1. Ga(010)/anti-anatase-type Mo2N(100) stack: ML-r²SCAN+rVV10 (remark: this method failed a lab check) W_sep 2.5 J/m^2
2. Ag2ZnSnS4 (I-4), Al on Sn's site, in the growth that favours it most: ML-r²SCAN with HSE06 band edges (remark: further charges may be stable) formation energy ΔEf with the Fermi level at the center of the bandgap 0.3 eV